# Approximate values from a learned model for real and hypothetical materials (not simulated directly)

YAg on AlSb(001) by ML-r²SCAN -> γ_int -0.60 J/m2
Br2 C5 La4 in Pmm2, no. 25 by ML-r²SCAN -> modulus of rigidity (G) 30.9 GPa
Ag2 Sr1 Zn9 in R3̄m, no. 166 by ML-r²SCAN -> ΔE_f -0.14 eV/atom
amorphous Si0.61Al0.25Ti0.14OxNy (N/(N+O) = 0.33) by ML-r²SCAN (remark: a learned potential made the glass) -> energy of formation per atom -2.30 eV/atom
amorphous (SiO₂)₀.₉₉₅(Na₂O)₀.₀₀₅ by ML-r²SCAN (remark: a learned potential made the glass) -> static dielectric constant ε_0 3.83
La2WPdGe4 in P21212 by ML-r²SCAN -> estimated bandgap energy 0.00 eV
Pm-3m MgAg(110) on Fdd2 PdF4(100) by ML-r²SCAN+rVV10 with HSE06 band edges (remark: this method failed a lab check) -> n-SBH 0.89 eV
single-layer MoSe₂ on a Pd(110) electrode by ML-r²SCAN+rVV10 with HSE06 band edges (remark: this method failed a lab check) -> n-SBH 0.97 eV
amorphous Ge₂₇Sb₂₁Te₂₉Se₂₃ (at.%) by ML-r²SCAN+rVV10 (remark: a learned potential made the glass) -> Young's modulus 24.2 GPa
amorphous SiO₂/HfO₂ with a mixed-oxide dipole layer (75% V, 25% Ga) by ML-r²SCAN (remark: a learned potential made the glass; this method failed a lab check; the HfO2 is largely crystalline) -> Vth change -0.105 V
ordered CdSe₀.₇₅S₀.₂₅ in I4̄2m, no. 121, migration of the Cd vacancy, ion charge: 2, path: the easiest by ML-r²SCAN on a learned potential's paths -> diffusion barrier 0.86 eV
Ga1 Mn2 Ni4 Pd1 in P4/mmm, no. 123, (112) facet by ML-r²SCAN -> surface formation energy 1.84 J/m2
Tl(0001)/Sc₂Si₂O₇(110) by ML-r²SCAN+rVV10 with HSE06 band edges -> n-SBH 1.53 eV
strontium zinc oxysulfide in Pca2₁, no. 29, migration of the S vacancy, ion charge: 2, path: the easiest by ML-r²SCAN on a learned potential's paths -> diffusion barrier 1.06 eV
As1 Li1 O6 Te1 in P6₃, no. 173 by ML-r²SCAN and r²SCAN+rVV10 -> high-frequency dielectric constant 3.69
Mg3Ge4Ga in R3 by ML-r²SCAN -> estimated bandgap energy 0.00 eV
Cl2 Sc2 Sn1 in R3̄m, no. 166 by ML-r²SCAN+rVV10 -> modulus of rigidity (G) 14.5 GPa
Co1 Fe1 N2 in P4̄m2, no. 115, (101) facet by ML-r²SCAN -> surface formation energy 1.48 J/m2
AlN(112̄0) [P6₃mc] on a Na₂O(110) [Fm3̄m] substrate by ML-r²SCAN+rVV10 with HSE06 band edges -> VBO (AlN − Na₂O) 0.82 eV
hafnium(IV) oxide in P2₁/c, no. 14, Nb replacing Hf (NbHf) by ML-r²SCAN (remark: further charges may be stable) -> (0/-) charge transition level above the VBM 4.29 eV
amorphous Ta75Y25 oxide by ML-r²SCAN+rVV10 (remark: a learned potential made the glass) -> Young's modulus 96 GPa
Si(110) [Fd3̄m] grown on Te₂SO₇(110) [Pmn2₁] by ML-r²SCAN+rVV10 (remark: this method failed a lab check) -> ideal work of separation (W_sep) 1.53 J/m2
potassium monogermanide in I4₁/acd, no. 142 by ML-r²SCAN -> isotope-pure κ_ph at T = 300 K, averaged over directions (BTE, r2SCAN) 0.47 W/mK
Cr2 O5 W1 in I4₁/amd, no. 141 by ML-r²SCAN+U -> CBM effective mass 1.33 m_0